{"compound": "Au₂SnCo₈Mg₅", "space_group": "Cmmm", "method": "ML-r2SCAN", "plasma energy ħω_p [eV]": 4.0}